ML estimates for possibly hypothetical materials (not calculations):

FrCoSe₂ (R3̄m) by ML-r2SCAN+rVV10 -> predicted minimum direct band gap 0.95 eV